Machine-learning estimates, not calculations

Within ML-estimated r2SCAN, interstitially diffusing K with charge +1 in tetragonal ZrO2 is found to have a migration barrier of 1.42 eV.
Within ML-estimated HSE06, As on O's site next to N on O's site in α-Al2O3 (R-3c) is found to have a fixed-charge binding energy for As_O(+2) + N_O(0) → As_O–N_O(+2) of 2.42 eV.
As migration by the interstitial mechanism in MgO (Fm-3m) (rock-salt, charge +1) was studied in surrogate r2SCAN, where its kinetic barrier to long-range diffusion equals 0.75 eV.
A nearest-neighbor pair of a Fe_i interstitial and substitutional O on the C sublattice in 4H-SiC (P63mc) was studied in ML-predicted HSE06 (remark: shallow levels aren't counted), where its +3/+2 transition level relative to the CBM (downward) equals 2.76 eV.
Within surrogate HSE06, a nearest-neighbor pair of strontium at a hafnium site and substitutional molybdenum on the hafnium sublattice in baddeleyite-type HfO2 (remark: shallow levels aren't counted) is found to have a ε(0/-1) above the valence band maximum of 3.09 eV.
Within ML-HSE06, the nearest-neighbour pair of the N_O substitutional defect and Zn occupying one La site in rhombohedral LaAlO3 (R-3c) (remark: shallow levels aren't counted) is found to have a ε(-1/-2) − E_V of 2.17 eV.
The Ti_Ga-V_Ga pair in zinc-blende GaAs was studied in ML-estimated HSE06 (remark: shallow levels aren't counted), where its E(-2/-3) − E_VBM equals 1.33 eV.
Within ML-predicted HSE06, P substituting for Si paired with Mg at a site normally held by Si at nearest-neighbour distance in sinoite (Si2N2O) (remark: shallow levels aren't counted) is found to have a position of the +1/0 level above the VBM of 0.68 eV.
The La_In-Mg_Zn pair in InGaZnO4 (P2/m) (an ordered alloy) was studied in estimated HSE06, where its pair binding energy (La_In(0) + Mg_Zn(0) → La_In–Mg_Zn(0)) equals 0.01 eV.
Within surrogate HSE06, a Cl interstitial beside a F_O substitution in cubic Y2O3 (remark: shallow levels aren't counted) is found to have a ε(+3/+2) above the valence band maximum of 0.07 eV.
Within surrogate HSE06, substitutional Mn on the Al site next to B at a site normally held by Al in wurtzite AlN (P63mc) is found to have a binding energy (attraction positive) for B_Al(0) + Mn_Al(0) → B_Al–Mn_Al(0) of 0.26 eV.
Within ML-predicted HSE06, a Li_Ga substitution beside a Cl atom occupying an O site in β-Ga2O3 is found to have an energy gain upon Cl_O(+1) + Li_Ga(-2) → Cl_O–Li_Ga(-1) of 1.67 eV.
Within ML-estimated r2SCAN, Ag migration by the vacancy mechanism in NiSi (Pnma) (orthorhombic, on Si's site, paired with a vacancy of Si) is found to have a kinetic barrier to long-range diffusion of 1.84 eV.
Sn_i carrying total charge +4 in AlAs (F-43m) (zinc-blende) was studied in ML-estimated r2SCAN, where its long-range migration barrier equals 2.22 eV.
Interstitial N atoms in the +1 charge state in cuprite Cu2O was studied in ML-predicted r2SCAN, where its long-range migration barrier equals 0.99 eV.
Within ML-HSE06, the O_i defect and substitutional Lu on the Ti site side by side in anatase (TiO2) is found to have a complex binding energy, Lu_Ti(-1) + O_i(-2) → Lu_Ti–O_i(-3) of 0.26 eV.
Na on B's site next to Ti on B's site in bulk hexagonal BN was studied in estimated HSE06, where its complex binding energy for total charge -2 equals 0.9 eV.
Ag occupying one Si site in the first coordination shell of Re at a site normally held by Si in silicon was studied in ML-HSE06 (remark: shallow levels aren't counted), where its energy of the +2/+1 transition below the conduction band bottom equals 0.97 eV.
The P-on-Ge substitution directly beside Bi at a site normally held by Ge in zinc-blende SiGe (F-43m) (an ordered alloy) was studied in ML-predicted HSE06 (remark: shallow levels aren't counted), where its transition level for +1/0 relative to the VBM equals 0.9 eV.
A nearest-neighbor pair of Li replacing a Zr atom and Ca on the Zr site in zircon, ZrSiO4 was studied in ML-estimated HSE06 (remark: shallow levels aren't counted), where its (-1/-2) level measured from the valence band maximum equals 1.39 eV.
A Nb atom occupying a Ge site beside Al in place of one Ge atom in rutile GeO2 was studied in estimated HSE06, where its equilibrium binding energy at the valence band's top equals 0.26 eV.
S(i) in the -2 charge state in zinc-blende InP was studied in surrogate r2SCAN, where its migration barrier equals 1.12 eV.
K on Zn's site next to N on O's site in wurtzite ZnO (P63mc) was studied in ML-predicted HSE06 (remark: shallow levels aren't counted), where its +3/+2 level relative to the VBM equals 0.47 eV.
Within ML-estimated HSE06, interstitial Li beside Cl on the C site in C (Fd-3m) is found to have an energy gain upon Cl_C(0) + Li_i(0) → Cl_C–Li_i(0) of 3.98 eV.